At the ML-HSE06 + spin-orbit coupling level, the interface of In$_{0.125}$Ga$_{0.875}$As$_{0.625}$Sb$_{0.375}$ with InAs$_{1-x}$P$_x$ (x = 0.75), strained to InP (001) shows an estimated second layer's gap of 1.09 eV.